Formula, Theory, Electron Schottky barrier [eV]
Y2Si2O7(110)/Au(001) interface, ML-r2SCAN+rVV10 with HSE06 band edges, 3.23
Ce(001) on C(111) (diamond structure), ML-r2SCAN+rVV10 with HSE06 band edges, 3.83
diamond-structured C(111)/AgMg(110) interface, ML-r2SCAN+rVV10 with HSE06 band edges, 3.78
Mg2SiO4(100)/Cr(110) interface, ML-r2SCAN+rVV10 with HSE06 band edges, 2.74
BaWO4(101)/CuAu(101) interface, ML-r2SCAN+rVV10 with HSE06 band edges, 3.13
Ni(111) on BeO(10−10) (wurtzite structure), ML-r2SCAN+rVV10 with HSE06 band edges, 5.39
Sn-ended CaSnO3(010)/Cr(110) interface, ML-r2SCAN+rVV10 with HSE06 band edges, 0.63
SrMoO4(001)/Al3Sc(111) interface, ML-r2SCAN+rVV10 with HSE06 band edges, 0.62
MgTiO3(0001)/Pt(111) interface, ML-r2SCAN+rVV10 with HSE06 band edges, 3.32
Sc(0001) on YF3(111) (β-YF3 structure), ML-r2SCAN+rVV10 with HSE06 band edges, 2.68
LiYF4(112)/Rh(001) interface, ML-r2SCAN+rVV10 with HSE06 band edges, 4.52
Ca-ended CaTiO3(010)/Cu3Au(111) interface, ML-r2SCAN+rVV10 with HSE06 band edges, 1.29